Machine-learning estimates, not calculations

SiC, Ba interstitial with charge +2, 3C by ML-predicted r2SCAN => diffusion barrier 2.36 eV
HfO2 in Pca21, Li at a site normally held by Hf paired with a single Al atom replacing Hf at nearest-neighbour distance by estimated HSE06 => pair binding energy at total charge -2 0.86 eV